| crystal | functional | remark | estimated Tauc gap [eV] |
|---|---|---|---|
| amorphous As30Ge37Se33 | ML-r2SCAN with HSE06's shift | a learned potential made the glass; this method failed a lab check | 0.79 |
| a-Ti$_{26}$Ag$_{25}$Te$_{17}$S$_{32}$ (at.%) | ML-r2SCAN with HSE06's shift | a learned potential made the glass; this method failed a lab check | 1.51 |
| a-SiO$_2$–Y$_2$O$_3$–ZrO$_2$ (86 mol% SiO$_2$, 7.5 mol% Y$_2$O$_3$, 6.5 mol% ZrO$_2$) | ML-r2SCAN with HSE06's shift | a learned potential made the glass; this method failed a lab check | 6.16 |
| a-Sn$_{12}$Te$_{81}$S$_7$ (at.%) | ML-r2SCAN with HSE06's shift | a learned potential made the glass; this method failed a lab check | 0.34 |